Surrogate-model predictions

Crystal; Space group; System; Theory; Migration barrier [eV]
TiSi2; Fddd; Bi_Ti-V_Ti pair, C54; estimated r2SCAN; 4.17
zircon, ZrSiO4; -; Fe interstitial in charge state +1; surrogate r2SCAN; 0.45